Machine-learning estimates for possibly hypothetical materials (not calculations)

At the ML-r2SCAN with HSE06 band edges level, aluminum incorporated on the titanium sublattice in Sm2Ti2O5S2 [I4/mmm] (growth conditions giving the lowest defect formation energy) (remark: further charges may be stable) shows a formation energy with Fermi level in mid gap of 0.36 eV. At the ML-r2SCAN+rVV10 with HSE06 band edges level, a cubic Au(100) contact to In2AsSb(100) (P-4m2) [zincblende (110)], lattice match 3 (remark: this method failed a lab check) shows an electron barrier of -0.32 eV. At the ML-r2SCAN meta-GGA level, a Zn3Si/a-Al2O3 stack (remark: a learned potential made the glass; this method failed a lab check) shows an effective work function of 3.91 eV. At the ML-r2SCAN+rVV10 level, a (10-10) slab of NaSc3O4 (sodium scandium oxide) [P63mc] shows a surface energy of 1.28 J/m2. According to ML-DFT (PBEsol), UTl6Cr3NiAg3S15 [P1] has a predicted band gap of 0.04 eV. At the ML-r2SCAN meta-GGA level, Sr3Ga2As4 (strontium gallium arsenide) [C2/c] shows a bulk modulus of 46.3 GPa. According to ML-RPBE, a (001) slab of Mo-Be compound MoBe2 [I4/mmm] has an adsorption energy of O by RPBE of -1.40 eV. According to ML-r2SCAN+rVV10, BiGeTe3 [P-31m] has a bulk modulus of 23.6 GPa. According to ML-r2SCAN meta-GGA, the Ta-Os-Ga compound TaOs4Ga3 [Im-3m] has a predicted band gap of 0.00 eV. According to ML-r2SCAN+rVV10, Ag(001) on top of Y2Si2O7(110) (remark: this method failed a lab check) has a work of separation of 0.72 J/m². At the ML-r2SCAN meta-GGA level, a-SiO$_{2}$-ZnO-MgO (32 mol% ZnO and 23 mol% MgO, balance SiO$_{2}$) (remark: a learned potential made the glass) shows a static dielectric constant of 7.7. At the ML-r2SCAN+rVV10 level, Ta3Sb4 (tantalum antimonide) [I4/mmm] shows an energy of formation of -0.05 eV/atom.